ML estimates for possibly hypothetical materials (not first-principles results).

ML-r2SCAN gives Lu2CdSe4 (Pnma, no. 62) an ε∞ (r2SCAN) of 6.5.

ML-HSE06 predicts that GaCuMo2PbO9 (C2/c, no. 15) has an electronic part of the relative permittivity (εel) of 4.9.

ML-r²SCAN and r²SCAN+rVV10 predicts that SbPH14C19N2 (P-1) has an electronic part of the relative permittivity (εel) of 3.5.

ML-r²SCAN+U and HSE06 predicts that PrSc15In16O48 (R3, no. 146) has an electronic part of the relative permittivity (εel) of 4.1.

ML-r2SCAN predicts that Bi2V4O13 (Cmc21, no. 36) has an ε∞ (r2SCAN) of 5.4.

ML-r2SCAN predicts that FeSb3O6(VO4)2 (P1, no. 1) has an ε∞ (r2SCAN) of 4.3.

ML-r²SCAN and r²SCAN+rVV10 gives K3La2YSe6 (P213, no. 198) an electronic part of the relative permittivity (εel) of 5.0.

ML-r2SCAN gives Ga2HgTe4Se6 (P1, no. 1) an electronic part of the relative permittivity (εel) of 11.

ML-HSE06 gives DyScCF2 (P3m1, no. 156) an electronic part of the relative permittivity (εel) of 6.0.

ML-HSE06 predicts that AgGe3SbSe3S5 (P-1, no. 2) has an electronic part of the relative permittivity (εel) of 6.4.

ML-HSEsol gives Cr2Ti2O7 (P-1, no. 2) an electronic part of the relative permittivity (εel) of 5.4.

ML-r2SCAN predicts that K2Na(NH2)3 (P42/m) has an electronic part of the relative permittivity (εel) of 2.5.

ML-HSE06 predicts that Mg4Nb2O9 (Pbcn, no. 60) has an electronic part of the relative permittivity (εel) of 3.6.

ML-HSE06 gives TiB5O7F3 (Cmc21, no. 36) an electronic part of the relative permittivity (εel) of 2.3.

ML-r²SCAN and HSE06 gives Y2PtZrO6 (C2/m) an electronic part of the relative permittivity (εel) of 4.8.

ML-r2SCAN predicts that BiInSe (Pnma, no. 62) has an ε∞ (r2SCAN) of 13.

ML-r2SCAN predicts that LiBa4CuO4(CO3)2 (I-42m, no. 121) has an electronic part of the relative permittivity (εel) of 3.7.

ML-HSE06 predicts that KTiF4 (P4/nmm, no. 129) has an electronic part of the relative permittivity (εel) of 2.1.

ML-HSE06 gives Ra3TiH6C9O10 (P21/c, no. 14) an electronic part of the relative permittivity (εel) of 3.1.

ML-r²SCAN and r²SCAN+rVV10 gives Pb4H5RbO2 (C2/c) an electronic part of the relative permittivity (εel) of 5.6.

ML-HSE06 predicts that BaScAlCr3O13 (P-1, no. 2) has an electronic part of the relative permittivity (εel) of 3.4.

ML-r2SCAN gives LiAlO2 (P3m1) an electronic part of the relative permittivity (εel) of 2.8.

ML-r2SCAN gives Sr6YSc(BO3)6 (R-3, no. 148) an ε∞ (r2SCAN) of 3.1.

ML-HSE06 gives HfAlInO5 (P21/c, no. 14) an electronic part of the relative permittivity (εel) of 3.5.